# Surrogate-model predictions for real and hypothetical materials (not simulated directly)

ML-r2SCAN run on La3Zn on amorphous ZrO2 (remark: a learned potential made the glass) finished: work of separation W_sep without relaxation = 3.7 J/m²
ML-r2SCAN run on crystalline Hf3W on amorphous HfO2 with 7 O/nm² between them (remark: a learned potential made the glass) finished: work of separation W_sep without relaxation = 3.0 J/m²
ML-r2SCAN run on crystalline Ni₃Ti deposited on a-ZrO₂ (remark: a learned potential made the glass) finished: work of separation W_sep without relaxation = 3.5 J/m²
ML-r2SCAN run on AlSb deposited on a-SiO₂ (remark: a learned potential made the glass) finished: work of separation W_sep without relaxation = 0.8 J/m²
ML-r2SCAN run on crystalline Nb₃HfC₄ deposited on a-ZrO₂ (remark: a learned potential made the glass) finished: work of separation W_sep without relaxation = 1.9 J/m²
ML-r2SCAN run on crystalline Nb3TaN4 on amorphous HfO2 (remark: a learned potential made the glass) finished: work of separation W_sep without relaxation = 1.9 J/m²
ML-r2SCAN run on Pt₃Ba deposited on a-ZrO₂ (remark: a learned potential made the glass) finished: work of separation W_sep without relaxation = 1.7 J/m²
ML-r2SCAN run on LaW deposited on a-ZrO₂ (remark: a learned potential made the glass) finished: work of separation W_sep without relaxation = 3.3 J/m²